Machine-learning estimates, not calculations

molybdenite (MoS2) (P63/mmc), Ca on Mo's site next to interstitial Mn by estimated HSE06 -> binding energy associated with Ca_Mo(-1) + Mn_i(+2) → Ca_Mo–Mn_i(+1) 1.67 eV
germanium, Au substituting for Ge adjacent to a single H interstitial by surrogate HSE06 (remark: shallow levels aren't counted) -> thermodynamic 0/-1 level above the valence band 0.36 eV
wurtzite ZnO (P63mc), nearest-neighbour pair of Y substituting for Zn and H at an interstitial site by ML-predicted HSE06 -> binding energy, neutral complex from neutral partners -0.24 eV
α-Al2O3 (R-3c), C on Al's site next to Sn on Al's site by estimated HSE06 -> binding energy of the complex formed via C_Al(0) + Sn_Al(+1) → C_Al–Sn_Al(+1) 0.74 eV